Rough figures, taken from calculations and perturbed at random

Compound; Symmetry; Case; Theory; Remark; Result
SrTiO3; -; interstitial In in the +3 charge state, tetragonal; approximate r2SCAN; -; energy barrier for diffusion (excluding formation) (in all three dimensions) 0.49 eV
Ga2O3; C2/m; La migration by the interstitial mechanism, β-phase, charge +3; approximate HSE06; "r2SCAN's barrier changed by +0.32 eV from the smaller supercell to the larger, so it may not be converged in the cell's size; In r2SCAN a form with the displaced host atom further from the guest, or the host further rearranged, lies up to 0.8 eV below the lowest compact form; The r2SCAN search in 90 sites also met a path whose top is at only about 1.1 eV"; long-range migration barrier (along [0 1 0]) 1.92 eV
cubic BN; -; +3 state of interstitial La atoms; approximate r2SCAN; In r2SCAN a form with the displaced host atom further from the guest, or the host further rearranged, lies up to 1.0 eV below the lowest compact form; migration enthalpy (in all three dimensions) 3.96 eV
ZnTe; F-43m; C atom at an interstitial site [0], zinc-blende; approximate HSE06; -; hopping barrier for long-range diffusion (in all three dimensions) 1 eV